# Estimates from a network trained on simulations for materials that may not exist (not first-principles results)

| compound | functional | remark | static dielectric constant |
|---|---|---|---|
| amorphous As oxynitride with 13% N | ML-r²SCAN | a learned potential made the glass | 10.0 |
| glassy tin-antimony-tellurium (26 at.% Sn, 61 at.% Sb and 13 at.% Te) | ML-r²SCAN | a learned potential made the glass | 41.8 |
| glassy Hf-La-Al-O (cation ratio Hf:La:Al = 55:32:13) | ML-r²SCAN | a learned potential made the glass | 19.9 |
| glassy ITZO (Sn:In:Zn = 54:36:10) | ML-r²SCAN | a learned potential made the glass | 15.3 |
| glassy germanium-arsenic-selenium (10 at.% Ge, 22 at.% As and 68 at.% Se) | ML-r²SCAN | a learned potential made the glass | 9.3 |
| glassy Zr-Bi-Te-O (cation ratio Zr:Bi:Te = 61:34:5) | ML-r²SCAN | a learned potential made the glass | 24.4 |
| amorphous B62N26W12 at 2.115 g/cm³ | ML-r²SCAN | a learned potential made the glass | 11.4 |
| glassy Lu-Ba-Y-Si-O (cation ratio Lu:Ba:Y:Si = 47:23:22:8) | ML-r²SCAN | a learned potential made the glass | 15.0 |
| glassy (Ca0.6Mg0.4)O | ML-r²SCAN | a learned potential made the glass | 12.7 |
| glassy indium-germanium-arsenic (54 at.% In, 30 at.% Ge and 16 at.% As) | ML-r²SCAN | a learned potential made the glass | 26.6 |
| glassy gallium-arsenic-tellurium (15 at.% Ga, 41 at.% As and 44 at.% Te) | ML-r²SCAN | a learned potential made the glass | 20.6 |
| amorphous Hf55Si27Al18 oxynitride with 21% N | ML-r²SCAN | a learned potential made the glass | 14.0 |